Machine-learning estimates, not calculations

compound & space group & case & theory & result \\
\hline
zinc-blende InP & #216 & P-on-In antisite defect next to Cu at an interstitial site ($\mathrm{P_{In}}$–$\mathrm{Cu_{i}}$) & ML-estimated hybrid DFT (HSE06) & association energy for neutral defects (> 0 is attractive) 0.72 eV \\
monoclinic ZrO$_2$ & - & Cl substituting for O next to C at an interstitial site ($\mathrm{Cl_{O}}$–$\mathrm{C_{i}}$) & ML-predicted hybrid DFT (HSE06) & association energy for ($\mathrm{Cl_{O}}$-$\mathrm{C_{i}}$) (q = +2) formed from $\mathrm{Cl_{O}}$ (q = +1) + $\mathrm{C_{i}}$ (q = +1) (> 0 is attractive) -0.06 eV \\
rutile TiO$_2$ & - & Hf substituting for Ti next to Re substituting for Ti ($\mathrm{Hf_{Ti}}$–$\mathrm{Re_{Ti}}$) & estimated hybrid DFT (HSE06) & association energy for ($\mathrm{Hf_{Ti}}$-$\mathrm{Re_{Ti}}$) (q = +3) formed from $\mathrm{Hf_{Ti}}$ (q = 0) + $\mathrm{Re_{Ti}}$ (q = +3) (> 0 is attractive) 0.05 eV \\
antiferrodistortive SrTiO$_3$ & - & Be substituting for Ti next to Re substituting for Sr ($\mathrm{Be_{Ti}}$–$\mathrm{Re_{Sr}}$) & ML-hybrid DFT (HSE06) & association energy for E$_F$ = E$_v$ + E$_g$/2 (> 0 is attractive) 0.53 eV \\
zinc-blende GaAs & #216 & Nb substituting for Ga next to H at an interstitial site ($\mathrm{Nb_{Ga}}$–$\mathrm{H_{i}}$) & ML-estimated hybrid DFT (HSE06) & association energy for neutral defects (> 0 is attractive) 1.23 eV \\
wurtzite GaN & P63mc & In on Ga's site next to interstitial C & surrogate hybrid DFT (HSE06) & association energy for ($\mathrm{In_{Ga}}$-$\mathrm{C_{i}}$) (q = +1) formed from $\mathrm{In_{Ga}}$ (q = 0) + $\mathrm{C_{i}}$ (q = +1) (> 0 is attractive) 0.02 eV \\
Cu2 O1 & #224 & Ba substituting for Cu next to P substituting for Cu ($\mathrm{Ba_{Cu}}$–$\mathrm{P_{Cu}}$) & ML-estimated hybrid DFT (HSE06) & association energy for neutral defects (> 0 is attractive) 0.47 eV \\
rhombohedral LaAlO$_3$ & #167 & Lu substituting for Al next to Zn substituting for Al ($\mathrm{Lu_{Al}}$–$\mathrm{Zn_{Al}}$) & surrogate hybrid DFT (HSE06) & association energy for ($\mathrm{Lu_{Al}}$-$\mathrm{Zn_{Al}}$) (q = 0) formed from $\mathrm{Lu_{Al}}$ (q = 0) + $\mathrm{Zn_{Al}}$ (q = 0) (> 0 is attractive) 0.15 eV \\
bixbyite In2O3 & Ia-3 & Ag on In's site next to B on In's site & ML-estimated hybrid DFT (HSE06) & association energy for Fermi level at the host's own trapped hole's level (> 0 is attractive) 0.42 eV \\
monoclinic HfO2 & P21/c & N on O's site next to N on O's site & estimated hybrid DFT (HSE06) & association energy for E$_F$ = E$_v$ + E$_g$/2 (> 0 is attractive) -0.29 eV \\
beta-Si$_3$N$_4$ & #176 & Ge substituting for Si next to Mn at an interstitial site ($\mathrm{Ge_{Si}}$–$\mathrm{Mn_{i}}$) & ML-estimated hybrid DFT (HSE06) & association energy for ($\mathrm{Ge_{Si}}$-$\mathrm{Mn_{i}}$) (q = -3) formed from $\mathrm{Ge_{Si}}$ (q = -2) + $\mathrm{Mn_{i}}$ (q = -1) (> 0 is attractive) 0.02 eV \\
ordered Hf$_{0.5}$Zr$_{0.5}$O$_2$ & #7 & Ag substituting for Hf next to Sr substituting for Hf ($\mathrm{Ag_{Hf}}$–$\mathrm{Sr_{Hf}}$), modeled as an ordered alloy & ML-hybrid DFT (HSE06) & association energy for ($\mathrm{Ag_{Hf}}$-$\mathrm{Sr_{Hf}}$) (q = +1) formed from $\mathrm{Ag_{Hf}}$ (q = 0) + $\mathrm{Sr_{Hf}}$ (q = +1) (> 0 is attractive) 0.88 eV \\